* lanthanum vanadium oxide (LaV<sub>3</sub>O<sub>9</sub>) [#11], Mo<sub>O</sub> defect: ML-HSE06 (remark: further charges may be stable) transition level above valence band (+1/0) 3.39 eV
* zinc palladium telluride (Zn<sub>23</sub>PdTe<sub>12</sub>) [#115]: ML-r2SCAN energy of formation -0.25 eV/atom